{"formula": "amorphous B59Y17Sc15Si9 oxide", "xc": "ML-r2SCAN with HSE06's shift", "remark": "a learned potential made the glass; this method failed a lab check", "n at 633 nm": 1.700}
{"formula": "a-(Al2O3)0.504(Lu2O3)0.265(SiO2)0.23", "xc": "ML-r2SCAN with HSE06's shift", "remark": "a learned potential made the glass; this method failed a lab check", "n at 633 nm": 1.740}
{"formula": "amorphous Al53Sb38Mo9 oxide", "xc": "ML-r2SCAN with HSE06's shift", "remark": "a learned potential made the glass; this method failed a lab check", "n at 633 nm": 1.880}
{"formula": "a-(In2O3)0.5(WO3)0.361(Ta2O5)0.139", "xc": "ML-r2SCAN with HSE06's shift", "remark": "a learned potential made the glass; this method failed a lab check", "n at 633 nm": 2.066}
{"formula": "amorphous Hf73Ta27 oxynitride with 27% N", "xc": "ML-r2SCAN with HSE06's shift", "remark": "a learned potential made the glass; this method failed a lab check", "n at 633 nm": 2.336}
{"formula": "a-(La2O3)0.37(TiO2)0.63", "xc": "ML-r2SCAN with HSE06's shift", "remark": "a learned potential made the glass; this method failed a lab check", "n at 633 nm": 2.144}
{"formula": "a-(SiO2)0.97(CaO)0.03", "xc": "ML-r2SCAN with HSE06's shift", "remark": "a learned potential made the glass; this method failed a lab check", "n at 633 nm": 1.474}
{"formula": "a-Al0.8Sr0.12Ba0.08O0.19N0.81", "xc": "ML-r2SCAN with HSE06's shift", "remark": "a learned potential made the glass; this method failed a lab check", "n at 633 nm": 2.059}